Tl2HgSnS4 (space group I-42m); ML-DFT-r2SCAN; compression modulus: 27.8 GPa
Ti7RuO16 (space group Immm); ML-DFT-r2SCAN; electron effective mass m*: 2.21 m0